Values estimated by a neural network for possibly hypothetical materials

ML-r2SCAN meta-GGA run on Cd₂ZnSe₃ (space group Cc, #9) (remark: without LO-TO splitting) finished: top optical phonon = 214 cm⁻¹
ML-r2SCAN meta-GGA run on MoSe₃ (space group Cc, #9) finished: electronic permittivity by r2SCAN = 11
ML-r2SCAN+U run on Ta₂VO₇ (space group Pnna, #52) finished: hole mass = 9 m_e
ML-r2SCAN meta-GGA run on Nb₂Se₃/GaSb(001) Schottky contact finished: interface energy = 0.7 J/m²